ML-r2SCAN+rVV10 with HSE06 band edges gives a substitutional C impurity at the P site in SiP2 in Pbam (remark: further charges may be stable) a transition level ε(0/-1) measured from the VBM of 0.7 eV.
ML-r2SCAN with HSE06 band edges gives a substitutional C impurity at the S site in pirquitasite (Ag2ZnSnS4) in I-4 (remark: further charges may be stable) a transition level ε(0/-1) measured from the VBM of 1.1 eV.
ML-HSE06 hybrid DFT gives a S-on-Ga antisite defect in CuGaS2 in I-42d (remark: further charges may be stable) a transition level ε(0/-1) measured from the VBM of 0.9 eV.
ML-r2SCAN+rVV10 with HSE06 band edges predicts that a vacancy on the Hg sublattice in HgZn2Te3 in P3m1 (remark: further charges may be stable) has a transition level ε(0/-1) measured from the VBM of 0.1 eV.